| crystal | space group | case | functional | remark | total magnetic moment change ΔM upon vacancy formation [μ_B] |
|---|---|---|---|---|---|
| W₂Au₁₃ | P-1 | neutral point defect V_W | ML-r2SCAN | - | 0.00 |
| CaGa₂O₄ | Fd-3m | neutral point defect V_O | ML-r2SCAN+U | - | 0.00 |
| Ca2AgGa3 | Cm | neutral Ga vacancy | ML-r2SCAN+rVV10 | - | 0.00 |
| MgNi₄O₅ | Cmc2₁ | neutral point defect V_O | ML-r2SCAN | - | -0.01 |
| La₂Ni₂Sb | C2/c | neutral point defect V_La | ML-r2SCAN | - | 0.00 |
| La₂Ir₂S₇ | Fd-3m | neutral point defect V_S | ML-PBEsol | - | 0.00 |
| H2SiTe | I-42d | neutral Te vacancy | ML-r2SCANh | - | 0.00 |
| Y3WTe2 | C2/c | neutral Te vacancy | ML-r2SCAN+rVV10 | - | 0.00 |
| LaTaON₂ | P1 | neutral point defect V_N | ML-r2SCAN | - | 0.00 |
| Hf₄TiN₄ | P-1 | neutral point defect V_N | ML-r2SCAN | - | 0.01 |
| Mn₂Pd₃Sn | C2/m | neutral point defect V_Mn | ML-r2SCAN | - | 4.24 |
| AgMgInSe₃ | C222₁ | neutral point defect V_Ag | ML-r2SCAN+rVV10 | - | 0.00 |
| Ba3SrSn4O12 | Pmmm | neutral O vacancy | ML-r2SCAN | - | 0.00 |
| InGe₂Te₃ | Immm | neutral point defect V_Ge | ML-r2SCAN+rVV10 | - | 0.00 |
| GaZr₂N₂ | P4/nmm | neutral point defect V_Ga | ML-r2SCAN | - | 0.00 |
| MgMn3Te4 | P-4m2 | neutral Mn vacancy | ML-r2SCAN+rVV10 | - | 3.30 |
| CeTiAsO2 | Cmcm | neutral O vacancy | ML-PBEsol | - | 0.05 |
| Li₄Pd₃Si | R32 | neutral point defect V_Pd | ML-r2SCAN | - | 0.00 |
| Ca₇Cd₄As₄Te₅ | R-3m | neutral point defect V_Te | ML-r2SCAN+rVV10 | - | 0.00 |
| C₁₁H₁₆Cl₄ | P2₁ | neutral point defect V_Cl | ML-r2SCAN | - | 0.94 |
| Tb₃W₃Ga₈ | Immm | neutral point defect V_Ga | ML-r2SCAN | 4f moments left out | 0.00 |
| La₆Nb₂V₃Si₆Sb₂ | R-3m | neutral point defect v_Sb | ML-r2SCAN | - | 0.01 |
| CoRe₂O₈ | P-3m1 | neutral point defect V_O | ML-r2SCAN+U | - | -0.01 |
| Zn₂CuTeO₆ | C2/c | neutral point defect V_O | ML-r2SCAN+U | - | 0.00 |